Estimated by a model fitted to DFT

ML-estimated HSE06 predicts that interstitial selenium (Seᵢ) diffusion in zinc-blende ZnTe (F4̄3m, no. 216) (q = 0) has a migration barrier of 0.74 eV.
estimated r2SCAN gives interstitial fluorine (Fᵢ) diffusion in bulk 2H-tungsten(IV) sulfide (P6₃/mmc, no. 194) (q = +1) a migration barrier of 1 eV.
ML-r2SCAN gives Ba migration by the vacancy mechanism in C (Fd-3m) (diamond-cubic, on C's site, paired with a vacancy of C, charge 0) a migration barrier of 9.37 eV.
estimated r2SCAN predicts that interstitial iron (Feᵢ) diffusion in wurtzite zinc monoxide (P6₃mc, no. 186) (q = +2) has a migration barrier of 0.72 eV.
ML-predicted r2SCAN gives interstitial iron (Feᵢ) diffusion in rhombohedral lanthanum aluminium oxide (R3̄c, no. 167) (q = +2) a migration barrier of 2.07 eV.
ML-r2SCAN predicts that Ti migration by the vacancy mechanism in Al (Fm-3m) (fcc, on Al's site, paired with a vacancy of Al) has a migration barrier of 1.58 eV.
ML-predicted r2SCAN predicts that interstitial manganese (Mnᵢ) diffusion in zinc-blende boron monoarsenide (F4̄3m, no. 216) (q = -1) has a migration barrier of 1.92 eV.
estimated HSE06 predicts that V_Si-mediated Lu_Si diffusion in 3C-carborundum (F4̄3m, no. 216) (q = 0) has a migration barrier of 5.82 eV.
estimated HSE06 predicts that interstitial sulfur (Sᵢ) diffusion in zinc-blende gallium monophosphide (F4̄3m, no. 216) (q = +2) has a migration barrier of 1.46 eV.
surrogate r2SCAN gives interstitial carbon (Cᵢ) diffusion in garnet Y₃Al₅O₁₂ (Ia3̄d, no. 230) (q = -2) a migration barrier of 1.33 eV.
estimated r2SCAN predicts that interstitial tantalum (Taᵢ) diffusion in zinc-blende cadmium(II) telluride (F4̄3m, no. 216) (q = +2) has a migration barrier of 1.31 eV.
ML-estimated HSE06 predicts that Na migration by the interstitial mechanism in LiTaO3 (R3c) (rhombohedral, charge +1) has a migration barrier of 1.74 eV.
ML-estimated r2SCAN gives interstitial iodine (Iᵢ) diffusion in bixbyite diindium trioxide (Ia3̄, no. 206) (q = +3) a migration barrier of 1.55 eV.
ML-estimated HSE06 gives interstitial tungsten (Wᵢ) diffusion in wurtzite gallium mononitride (P6₃mc, no. 186) (q = +4) a migration barrier of 1.58 eV.
ML-predicted r2SCAN gives interstitial aluminum (Alᵢ) diffusion in monoclinic zirconium(IV) oxide (P2₁/c, no. 14) (q = +3) a migration barrier of 2.17 eV.
ML-predicted r2SCAN predicts that As migration by the interstitial mechanism in YOF (R-3m) (rhombohedral, charge +5) has a migration barrier of 2.5 eV.
ML-estimated HSE06 predicts that Pt migration by the interstitial mechanism in Sc2O3 (Ia-3) (bixbyite, charge +2) has a migration barrier of 1.84 eV.
estimated r2SCAN predicts that interstitial bromine (Brᵢ) diffusion in α-quartz silicon(IV) oxide (P3₂21, no. 154) (q = -1) has a migration barrier of 0.25 eV.
ML-HSE06 gives V_As-mediated C_As diffusion in zinc-blende gallium monoarsenide (F4̄3m, no. 216) (q = 0) a migration barrier of 2.63 eV.
surrogate r2SCAN predicts that I migration by the vacancy mechanism in Ga2O3 (C2/m) (β-phase, on O's site, paired with a vacancy of O, charge -1) has a migration barrier of 3.99 eV.
ML-predicted r2SCAN gives V_Si-mediated Pt_Si diffusion in fluorite-type cobalt disilicide (Fm3̄m, no. 225) a migration barrier of 1.91 eV.
surrogate r2SCAN predicts that interstitial ruthenium (Ruᵢ) diffusion in zinc-blende ZnS (F4̄3m, no. 216) (q = +1) has a migration barrier of 0.64 eV.
ML-estimated r2SCAN predicts that interstitial tungsten (Wᵢ) diffusion in rutile germanium(IV) oxide (P4₂/mnm, no. 136) (q = +2) has a migration barrier of 1.81 eV.
surrogate r2SCAN gives V_N-mediated Si_N diffusion in WC-type tantalum(III) nitride (P6̄m2, no. 187) a migration barrier of 5.3 eV.